Machine-learning estimates, not calculations

Task: estimate the ML-r²SCAN+rVV10 result for the hexagonal PtSn(10-10)/monoclinic MoTe₂(001) interface.
Answer: work of separation 0.57 J/m²